Crystal & Symmetry & Case & Functional & Remark & Result \\
\hline
NiCrTe2 & P2_1/c & - & ML-r2SCAN+rVV10 & - & plasma energy 1.22 eV \\
La0.5Y0.5GaO3/SrHfO3 on BaTiO3(001) & - & - & an ML model of a dielectric-dependent hybrid with spin–orbit coupling & this method failed a lab check & barrier height for holes going from La0.5Y0.5GaO3 to SrHfO3 0.43 eV \\
Sr2YInSe5(010) & Cmc2_1 & from the bulk band edges & ML-r2SCAN+rVV10 & - & ionisation energy 6.24 eV \\
BaCo3AlO8 & C2/m & - & ML-r2SCAN+U & - & estimated energy band gap 1.58 eV \\
AlGaSb (Al content 37.5%)/InAlAs (In content 68.75%) on AlSb(001) & - & - & ML-HSE06 with spin–orbit coupling & this method failed a lab check & barrier height for electrons going from Al0.375Ga0.625Sb to In0.6875Al0.3125As -0.82 eV \\
V4P2Er & Pbam & - & ML-r²SCAN & - & shear modulus 94 GPa \\
InGaAs (In content 93.75%)/AlAsSb (Sb content 25%) on GaAs(001) & - & - & ML-HSE06 with spin–orbit coupling & this method failed a lab check & barrier height for electrons going from In0.9375Ga0.0625As to AlAs0.75Sb0.25 0.70 eV \\
KZnN(110) & F-43m & - & ML-r²SCAN & - & surface formation energy 0.34 J/m2 \\
SrSiO3 & C2/c & Si interstitial, at the chemical potential limit most favorable to the defect & ML-r2SCAN with HSE06 band edges & further charges may be stable & defect formation enthalpy with the Fermi energy at midgap 2.21 eV \\
amorphous Al72Mg28 oxynitride with 21% N & - & - & an ML model of a learned potential & - & mass density ρm 2.90 g/cm^3 \\
CdIn4As4Se & R3m & C interstitial & an ML model of the study of a defect (r2SCAN+rVV10, against HSE06's band edges) & further charges may be stable & E_f(defect) at EF = (EV + EC)/2 for the most favorable chemical potentials 4.33 eV \\
Na2MnBr4F2 & I4/mmm & - & ML-r2SCAN+U+rVV10 & - & conduction-band effective mass 1.19 mₑ \\
Ho3Fe4Sn4 & C2/m & - & ML-r²SCAN & - & resistivity ρ at 300 K 116 uOhm cm \\
a-Ti0.72Si0.28O2 & - & - & an ML model of a learned potential & - & mass density ρm 3.55 g/cm^3 \\
VTa4 & Cmcm & - & ML-r²SCAN & - & incompressibility 189 GPa \\
amorphous Mg56Si44 oxynitride with 6% N & - & - & ML-HSE06 & a learned potential made the glass & estimated band gap including tail states 4.70 eV \\